# Approximate values from a learned model for real and hypothetical materials (not first-principles results)

ML-LDA predicts that the (001) surface plane of PdCu₂Zn₃ (P4/mmm) has an E_surf of 1.7 J/m2.
ML-r2SCAN predicts that the (111) surface plane of SrHfV₂O₈ (C2/m) has an E_surf of 0.6 J/m2.
ML-r²SCAN+U gives the (31-2) surface plane of Ni₄MnO₅ (C2/m) an E_surf of 1.0 J/m2.
ML-r2SCAN gives the (112) surface plane of CrPd₅Te (P4/mmm) an E_surf of 1.1 J/m2.
ML-r2SCAN gives the (10-2) surface of Sr3Al2O6 (P21) an E_surf of 1.1 J/m2.
ML-r2SCAN gives the (11-2) surface plane of ordered TiGe₀.₅Si₀.₅ (P2₁/m) an E_surf of 1.4 J/m2.
ML-r²SCAN+rVV10 gives the (100) surface of CsIn2Br3 (Cmcm) an E_surf of 0.2 J/m2.
ML-r2SCAN predicts that the (211) surface plane of Mg₆Ni₁₆As₇ (Fm-3m) has an E_surf of 1.4 J/m2.
ML-r2SCAN predicts that the (110) surface of Rb2Li2RhO4 (C2/m) has an E_surf of 0.5 J/m2.
ML-r2SCAN gives the (51-1) surface plane of K₂Pt₃O₈ (C2/m) an E_surf of 0.7 J/m2.
ML-r2SCAN gives the (010) surface plane of Fe(SO₄)₂ (C2/m) an E_surf of 0.1 J/m2.
ML-r²SCAN+rVV10 gives the (11-1) surface plane of SiAs₂Se₇ (P2/c) an E_surf of 0.2 J/m2.